A fitted model's guesses for known or invented materials

CaCuMnO4 [Pmc21] / ML-r2SCAN shifted to the HSE06 gap / refractive index for 589 nm light polarised parallel to the c-axis: 2.68
α-anhydrous oxalic acid / ML-r2SCAN+rVV10 shifted to the HSE06 gap / refractive index for 589 nm light polarised parallel to the c-axis: 1.64
rubidium sodium silver chloride (RbNa2Ag2Cl5) [Immm] / ML-r2SCAN shifted to the HSE06 gap + spin-orbit coupling / refractive index for 589 nm light polarised parallel to the c-axis: 1.79
cesium lithium zinc antimonide (CsLiZn2Sb2) [P-3m1] / ML-r2SCAN+rVV10 shifted to the HSE06 gap / refractive index for 589 nm light polarised parallel to the c-axis: 3.17
BaLaAsTe [R3m] / ML-r2SCAN+rVV10 shifted to the HSE06 gap / refractive index for 589 nm light polarised parallel to the c-axis: 3.32
SrNaScS3 [Cmcm] / ML-r2SCAN shifted to the HSE06 gap / refractive index for 589 nm light polarised parallel to the c-axis: 2.40
Sr4Sb2TiSe11 [P2_12_12] / ML-r2SCAN+rVV10 shifted to the HSE06 gap / refractive index for 589 nm light polarised parallel to the c-axis: 3.47
Ac2SiI2 [P-3m1] / ML-r2SCAN+rVV10 shifted to the HSE06 gap / refractive index for 589 nm light polarised parallel to the c-axis: 3.01
Ac2GeCl2 [P-3m1] / ML-r2SCAN+rVV10 shifted to the HSE06 gap / refractive index for 589 nm light polarised parallel to the c-axis: 3.29
lanthanum zirconium sulfide (La2ZrS5) [Pnma] / ML-r2SCAN shifted to the HSE06 gap / refractive index for 589 nm light polarised parallel to the c-axis: 3.05
Ta3O7F [Cmmm] / ML-r2SCAN shifted to the HSE06 gap / refractive index for 589 nm light polarised parallel to the c-axis: 2.38
strontium beryllium tin sulfide (Sr2BeSnS5) [P321] / ML-r2SCAN+rVV10 shifted to the HSE06 gap / refractive index for 589 nm light polarised parallel to the c-axis: 2.57
Ag2TeBr3Cl3 [Pm] / ML-r2SCAN+rVV10 shifted to the HSE06 gap / refractive index for 589 nm light polarised parallel to the c-axis: 2.39
barium calcium nickel oxide (BaCa14NiO16) [Imm2] / ML-r2SCAN+U shifted to the HSE06 gap / refractive index for 589 nm light polarised parallel to the c-axis: 1.86
nickel platinum oxide (Ni2PtO4) [Cmmm] / ML-r2SCAN+U shifted to the HSE06 gap / refractive index for 589 nm light polarised parallel to the c-axis: 2.44
Fe(HSiO2)3 [P-1] / ML-r2SCAN+U shifted to the HSE06 gap / refractive index for 589 nm light polarised parallel to the c-axis: 1.62
Ba2P2O7 (dibarium diphosphate) [Pnma] / ML-r2SCAN shifted to the HSE06 gap / refractive index for 589 nm light polarised parallel to the c-axis: 1.65
K2Ca3Zn14As6P6 [I4/mmm] / ML-r2SCAN shifted to the HSE06 gap / refractive index for 589 nm light polarised parallel to the c-axis: 3.68
terbium chromium selenide (Tb3CrSe6) [Pnnm] / ML-r2SCAN shifted to the HSE06 gap / refractive index for 589 nm light polarised parallel to the c-axis: 3.49
TaIn3As2Pd2PbO18 [P-31c] / ML-r2SCAN+U shifted to the HSE06 gap / refractive index for 589 nm light polarised parallel to the c-axis: 2.38
Cr2H3Br3OF12 [C2] / ML-r2SCAN shifted to the HSE06 gap + spin-orbit coupling / refractive index for 589 nm light polarised parallel to the c-axis: 1.78
Gd2H4Te [R-3m] / ML-r2SCAN shifted to the HSE06 gap / refractive index for 589 nm light polarised parallel to the c-axis: 3.08
strontium zirconium oxide (Sr2ZrO4) [Pbam] / ML-r2SCAN shifted to the HSE06 gap / refractive index for 589 nm light polarised parallel to the c-axis: 1.95
K2AlB5Te6S4 [P2_1] / ML-r2SCAN shifted to the HSE06 gap + spin-orbit coupling / refractive index for 589 nm light polarised parallel to the c-axis: 2.43
EuMgSc3CuS7 [Cmcm] / ML-r2SCAN shifted to the HSE06 gap / refractive index for 589 nm light polarised parallel to the c-axis: 2.61
LaGaO3 (lanthanum gallium oxide) [P6_3cm] / ML-r2SCAN shifted to the HSE06 gap / refractive index for 589 nm light polarised parallel to the c-axis: 1.99
C3H10Ge2N2Se2 [Cmc21] / ML-r2SCAN+rVV10 shifted to the HSE06 gap / refractive index for 589 nm light polarised parallel to the c-axis: 2.15
LuHfIrPtSb2 [R3m] / ML-r2SCAN+rVV10 shifted to the HSE06 gap / refractive index for 589 nm light polarised parallel to the c-axis: 4.60
CaSbF5 [C2/c] / ML-r2SCAN shifted to the HSE06 gap / refractive index for 589 nm light polarised parallel to the c-axis: 1.56
TiTeO4 [I4_1md] / ML-r2SCAN+U shifted to the HSE06 gap / refractive index for 589 nm light polarised parallel to the c-axis: 2.61
KLaF4 (potassium lanthanum tetrafluoride) [I4_1/amd] / ML-r2SCAN shifted to the HSE06 gap / refractive index for 589 nm light polarised parallel to the c-axis: 1.48
cesium scandium chloride (Cs3Sc2Cl9) [P6_3/mmc] / ML-r2SCAN+rVV10 shifted to the HSE06 gap / refractive index for 589 nm light polarised parallel to the c-axis: 1.76